Estimated by a model fitted to DFT

Task: estimate the ML-estimated r2SCAN result for P migration by the interstitial mechanism in Al2O3 in C2/m (θ-phase, charge +3).
Answer: rate-limiting migration barrier 1.33 eV

Task: estimate the estimated HSE06 result for the Na-on-Si substitution and Fe occupying one Si site on neighbouring sites in β-Si3N4.
Answer: binding energy (positive if they attract) (Fe_Si(-1) + Na_Si(-1) → Fe_Si–Na_Si(-2)) 0.34 eV